Surrogate-model predictions for materials that may not exist (not first-principles results):

formula; space group; functional; smallest eigenvalue of the unscreened plasma frequency tensor [eV]
CsCu4S3; P4/mmm; ML-r²SCAN+rVV10; 0.74